Substitutional O on the Te site in ordered BaTe0.25Se0.75 (P-43m) (in the growth limit that most favours this defect) was studied in ML-r²SCAN+rVV10 with HSE06 band edges (remark: further charges may be stable), where its defect formation energy of the 0 charge state for EF at the valence band edge equals 1.1 eV.
Within ML-r2SCAN meta-GGA, ordered MgIn1.25Ga0.75 (P-43m) is found to have a magnetic moment per atom of 0.00 μB/atom.
Be6BiIn3N6P2 (P-1) was studied in ML-r²SCAN+rVV10, where its magnetic moment per atom equals 0.00 μB/atom.
Within ML-r2SCAN meta-GGA, Fe2RhB (iron rhodium boride) (I-4) is found to have a Poisson's coefficient ν of 0.34.
Within ML-r2SCAN meta-GGA, Mg4CoAl5 (P4/mmm) is found to have an AU of 1.3.
Within ML-r²SCAN+rVV10, the NbAs(001) (I4_1md)/Ba2NF(10-14) (R-3m) interface is found to have a dipole potential step across the interface of 3.3 eV.
the Fe-Ni-Pd compound FeNi4Pd (C2/m) was studied in ML-r2SCAN meta-GGA, where its imaginary part of the interband dielectric function at 1.25 eV equals 34.
The (100) surface plane of CuSiTe4Tl (I-4) (from the bulk band edges) was studied in ML-r²SCAN+rVV10, where its conduction band minimum below the vacuum level equals 4.6 eV.
the Ag-Ni-Pd-Sn compound Ag2NiPd4Sn3 (P-4m2) was studied in ML-r2SCAN meta-GGA, where its energy of cohesion equals 3.9 eV/atom.
Within ML-r2SCAN meta-GGA, Cr3Mn3B8 (Pmm2) is found to have a ρ0λ product of 17 ×10⁻¹⁶ Ω m².
Y5Nb3S15 (P3m1) was studied in ML-r²SCAN+rVV10, where its C33 equals 80 GPa.
Within ML-r2SCAN meta-GGA, the Cr-Ni-Rh compound Cr2Ni17Rh2 (Fmmm) is found to have an imaginary part of the relative permittivity at 633 nm of 28.
Within ML-r²SCAN+U shifted to the HSE06 gap, C2CeKO6 (Pnnm) is found to have a maximum theoretical PV efficiency for a 0.5-micrometer-thick absorber (direct absorption only) of 0 %.
the V-Cu compound VCu7 (I4/mmm) was studied in ML-r2SCAN meta-GGA (remark: probably metallic, and in good metals electrons carry most of the heat), where its κph,min equals 1.1 W m⁻¹ K⁻¹.
Within ML-r2SCAN meta-GGA, IrPt4Te5 (Pmmm) is found to have a maximum integrated spin magnetization within an atomic sphere of 0.4 μ_B.
Within ML-r²SCAN shifted to the HSE06 gap, FGa4Na5O16Si4 (I-4) is found to have a refractive index at 589 nm (E ⊥ c) of 1.6.
The (131) surface of Ca5CdS6 (C2/m) (from the bulk band edges) was studied in ML-HSE06 hybrid DFT, where its conduction band minimum below the vacuum level equals 2.1 eV.
Within ML-r2SCAN meta-GGA, Li2PdO3 (lithium palladium oxide) (C2/c) (T/K = 300) is found to have a wavenumber below which vibrational modes carry 50% of the heat current of 85 cm⁻¹.
Sr2LaWO6 (strontium lanthanum tungsten oxide) (C2/m) was studied in ML-r²SCAN+U, where its energy of zero-point lattice vibrations equals 52 meV/atom.
Within ML-r²SCAN + spin-orbit coupling, CsTlSe2 (cesium thallium selenide) (I4/mcm) is found to have a conduction band spin splitting parameter αc of 0.000 eV Å.
Cs3Ba3Na2Ta2AuO12 (C2/m) was studied in ML-HSE06 hybrid DFT, where its predicted smallest same-k valence-to-conduction gap with SOC equals 3.6 eV.
Within ML-r2SCAN meta-GGA, V4Ru2Br3F3 (Pm) is found to have a predicted band gap including spin-orbit coupling of 0.1 eV.
Within ML-r2SCAN meta-GGA, KSrAs (potassium strontium arsenide) (P4/nmm) (T/K = 300) is found to have a lattice thermal diffusivity of 1.2 mm²/s.
Substitutional Si on the O site in O12Sc6Te (R-3) (in the growth limit that most favours this defect) was studied in ML-r²SCAN with HSE06 band edges (remark: further charges may be stable), where its defect formation energy of the +2 charge state for EF at the valence band edge equals 1.2 eV.
Within ML-r²SCAN+rVV10 with HSE06 band edges, C(0001) (P6_3/mmc) on a LiTa3O8(010) (C2/c) substrate (remark: this method failed a lab check) is found to have a Schottky barrier to the valence band of 4.2 eV.
Within ML-r²SCAN+rVV10, huangite (Al6CaH12O28S4) is found to have a phonon free energy Fph(100 K) of 148 meV/atom.
Within ML-r2SCAN meta-GGA, Cu2O2ScSe2Y (P4mm) is found to have a max. thickness-mode k² of 2.0 %.
Within ML-r²SCAN+rVV10, against HSE06's band edges, substitutional Cr on the Hg site in Hg3InSeTe3 (C2) is found to have a depth of the deepest CTL from the closest band edge of 0.23 eV.
Within ML-r²SCAN + spin-orbit coupling, SrAg8S5 (strontium silver sulfide) (P2_1/m) is found to have a magnitude of the valence-band spin splitting of 0.0 meV.
Ge2P5Ti7V6Y2 (Pmn2_1) was studied in ML-r2SCAN meta-GGA, where its DOS at the Fermi level equals 0.58 per eV per atom.
K6Cr5O15(AsO4)2 (P21/c) was studied in ML-r2SCAN meta-GGA, where its r2SCAN band gap without spin-orbit coupling equals 2.8 eV.
Ca2Ni6As5 (calcium nickel arsenide) (I4/mmm) was studied in ML-r2SCAN meta-GGA, where its minimum unscreened plasma frequency equals 3.5 eV.